Machine-learning estimates, not calculations

{"compound": "hafnon, HfSiO4", "system": "Ba_Hf-C_O pair", "method": "ML-estimated HSE06", "binding energy (positive if they attract) (between neutral defects) [eV]": 5.61}
{"compound": "3C-SiC", "system": "Bi(C) diffusing via V(C) in the -2 charge state", "method": "estimated r2SCAN", "rate-limiting migration barrier [eV]": 4.76}
{"compound": "diamond (C)", "system": "Mg on the C sublattice paired with F on the C sublattice at nearest-neighbour distance", "method": "ML-predicted HSE06", "remark": "shallow levels aren't counted", "transition level above valence band (-2/-3) [eV]": 5.02}
{"compound": "α-Al2O3", "space_group": "R-3c", "system": "Cl at an O site paired with Sn at an Al site", "method": "ML-predicted HSE06", "remark": "shallow levels aren't counted", "position of the +2/0 level above the VBM [eV]": 5.12}